Note: every value here is a machine-learned estimate of the named method's result; none was calculated or measured. Some random noise has been added.

System: an overlayer of Ag(111) on MoO2(-101) (tugarinovite structure) with an amount of F equivalent to 0.87 ML at the buried interface (remark: not checked against measurements); functional: ML-estimated r2SCAN; interfacial work of separation (both surfaces relaxed, impurity retained by the one that binds it more strongly): 1.12 J/m2.
Question: For a single Au interstitial at the junction of PdGa and Si(111) (remark: an idealized interface), what is the interface segregation energy in ML-estimated r2SCAN? Answer: -1.75 eV.
The ML-estimated r2SCAN functional places the interfacial segregation energy (energy at the preferred interface site, taking the semiconductor interior as zero) for a substitutional P atom sitting between the Zr2Si (relaxed from COD 2310931) film and the Ge(111) surface (remark: an idealized interface) at -2.2 eV.
For the Cd_Si substitutional defect in the first coordination shell of the V_Si defect in Si, the binding energy (energy released when two neutral defects form a neutral pair) at the ML-estimated HSE06 level of theory is about 2.14 eV.
We report the ML-estimated HSE06 complex binding energy (sum of the two neutral formation energies minus that of the neutral pair) for S at an interstitial site adjacent to Li at an interstitial site in HfO2 (Pca21) as about 3.7 eV.
Density functional theory with ML-estimated HSE06 puts the interstitial trapping energy (energy before capture minus energy after, neutral charge states throughout) for the complex formed when a single Sc interstitial joins the As4V cluster in silicon at about 2.5 eV.
Going by ML-estimated HSE06, the pair binding energy for the 1NN complex of Ta at an interstitial site with interstitial Pd in WSe2 (P63/mmc) (remark: all defects neutral) should be about 1.1 eV.
The ML-estimated r2SCAN number for the relaxed work of adhesion of the Sb(0001)/Re-ended rhenium diboride-type ReB2(0001) junction incorporating 3.4 atoms/nm² of C (remark: not checked against measurements) is 1.3 J/m².
The ML-estimated r2SCAN+rVV10 data give the work of separation (relaxed separated slabs minus the joined interface, per unit area, with the impurity on its preferred side) for TiN(001) on HfO2(101) (tetragonal zirconia structure) with Mg at an areal density of 11.1 nm^-2 where the two meet (remark: this method failed a lab check: a work of adhesion's change between two substrates) as about 1.0 J/m2.
The predicted work of separation for the Cr(110)/VSi-ended A15-type V3Si(001) stack with F impurities at 3.8e14 cm⁻² between the layers (remark: not checked against measurements), using ML-estimated r2SCAN, is 2.59 J/m².
Within the ML-estimated HSE06 approximation, the pair binding energy (neutral charge states, negative if unbound) for one Cr atom in place of a host In atom with the F-on-As substitution as its nearest neighbour in In0.5Ga0.5As, with In and Ga in alternate (001) planes (the real alloy is mostly random) takes the value 0.0 eV.
For monolayer MoS2 containing the Mo vacancy and the Sb_S substitutional defect as nearest neighbours (remark: all defects neutral), we find the ML-estimated HSE06 defect-defect binding energy to be about 1.8 eV.
The table lists the ML-estimated HSE06 interstitial trapping energy (energy before capture minus energy after, neutral charge states throughout) for an interstitial B atom held at a vacancy with two P on neighbouring lattice sites in silicon as 5.4 eV.
In the ML-estimated r2SCAN description of Ir(001) in contact with B-type pentoxide-type Ta2O5(110) across an interface containing O at a dose of 5.5e14 cm^-2 (remark: not checked against measurements), the relaxed film-substrate work of separation is 0.54 J/m2.
